Predictions of a model fitted to DFT for possibly hypothetical materials (not first-principles results).

When BaMgGe2O6 (C2/c, #15) is calculated with ML-r2SCAN meta-GGA, the electron polaron effective mass is 0.59 mₑ.
We ran ML-r2SCAN meta-GGA on Er5Al5Zn3Ru2 (Pm, #6) and found that its C11 is 147 GPa.
We ran ML-r2SCAN+rVV10 on Cs2Tm2SiGeS8 (P212121, #19) (at a temperature of 300 K) and found that its volumetric heat capacity at constant volume is 1.42 MJ/(m³ K).
When PdPtTe3 (P21/m, #11) is calculated with ML-r2SCAN+rVV10, the absorptive part of the interband relative permittivity at 1 eV is 39.4.
When SrCu2Ni2C3 (Pca21, #29) is calculated with ML-r2SCAN meta-GGA, the E-modulus is 142 GPa.
When CoAl(110) on WSi2(001) (molybdenum disilicide structure) is calculated with ML-r2SCAN+rVV10 (remark: this method failed a lab check), the metal–substrate work of adhesion Wa (not exceeding 2σ_metal) is 3.80 J/m2.
We ran ML-r2SCAN meta-GGA on Fr2AmO4 (I4/mmm, #139) and found that its bulk modulus is 44 GPa.
We ran ML-r2SCAN meta-GGA on KNbTeO6 (P312, #149) and found that its predicted direct gap Eg^dir is 2.73 eV.
When ScVO4 (101)/RbCaF3 (100) is calculated with ML-r2SCAN+rVV10, the interface dipole Δ is 1.26 eV.
We ran ML-r2SCAN meta-GGA on W3Ta (P4/mmm) and found that its specific heat at constant volume at 298 K is 0.133 J g⁻¹ K⁻¹.
We ran ML-r2SCAN meta-GGA on La4Au2O (I4/mmm, #139) and found that its absorptive part of the interband relative permittivity at 5 eV is 6.61.
When NaLiB2C2 (Pbam, #55) is calculated with ML-r2SCAN meta-GGA, the bulk modulus is 124 GPa.
When YTe2Sn (P63/mmc, #194) is calculated with ML-r2SCAN meta-GGA, the formation energy per atom including spin-orbit coupling is -1.01 eV per atom.
When C10H11BrO3 (Cc, #9) is calculated with ML-r2SCAN+rVV10, the C12 is 9 GPa.
When Li3B7O12 (P-1, #2) is calculated with ML-HSE06 hybrid DFT, the predicted fundamental gap including spin–orbit effects is 7.66 eV.
We ran ML-r2SCAN+rVV10 on Sr2InBiAs (P21/m, #11) and found that its 700–1350 nm absorption cross section per volume of a sphere in water in the small-particle limit is 6.09 μm²/μm³.
We ran ML-r2SCAN meta-GGA on V7S8 (P-3m1) and found that its N(EF) is 0.258 per eV per atom.
When Na3AmCl6 (R-3m, #166) is calculated with ML-r2SCAN + SOC, the valence-band spin-splitting strength αv is 0.0000 eV Å.
When SrPd4Si4 (I4/m, #87) is calculated with ML-r2SCAN meta-GGA, the absorptive part of the interband relative permittivity at 3 eV is 16.1.
When Cd4Hg2W2SO12 (C2/c, #15) is calculated with ML-r2SCAN+rVV10, the binding energy per atom relative to free atoms (SOC included) is 4.38 eV per atom.
When Ca5Tl2N4 (P4/ncc, #130) is calculated with ML-r2SCAN meta-GGA, the E-modulus is 98 GPa.
We ran ML-r2SCAN+rVV10 on amorphous phosphorus barium boron sodium oxide (P0.47Ba0.28B0.2Na0.05O1.78) (remark: a learned potential made the glass) and found that its cation coordination number (mean) is 5.11.
We ran ML-r2SCAN meta-GGA on Tm2GeO4Se (Pbcm, #57) (at a temperature of 300 K) and found that its median relaxation time of heat-carrying phonons is 8.8 ps.
We ran ML-r2SCAN meta-GGA on Sc3Cu33NiP2 (P4/mmm, #123) and found that its energy of cohesion is 4.03 eV per atom.
We ran ML-r2SCAN meta-GGA on Lu2Pd2O7 (Pmmm, #47) and found that its energy of cohesion is 5.39 eV per atom.
We ran ML-r2SCAN meta-GGA on Ba3GaAsSi2 (Imm2, #44) and found that its absorptive part of the interband relative permittivity at 5 eV is 6.81.
When F on Te's site in Cd4Te3S (Pmn21) (in the growth that favours it most) is calculated with ML-r2SCAN+rVV10 with HSE06 band edges (remark: further charges may be stable), the energy of formation for net charge -1 with the electron chemical potential at the VBM is 2.85 eV.
We ran ML-r2SCAN meta-GGA on ZnMg2Ga9 (P4/mmm, #123) and found that its reflectance at a wavelength of 633 nm is 90.7 %.
When Sn4In2O7 (151) (Cmcm, #63) (from the bulk band edges) is calculated with ML-HSE06 hybrid DFT, the electron affinity is 3.40 eV.
When Na2HfSi4S11 (C2/c) is calculated with ML-r2SCAN shifted to the HSE06 gap, the lowest photon energy with direct absorption coefficient α_dir ≥ 1 μm⁻¹ is 3.42 eV.
When BaSr3Ge2 (P21/m) is calculated with ML-r2SCAN meta-GGA, the predicted direct gap Eg^dir is 0.35 eV.
When Ti5N6 (Cmmm, #65) is calculated with ML-r2SCAN meta-GGA, the lowest plasmon energy ħω_pl is 9.9 eV.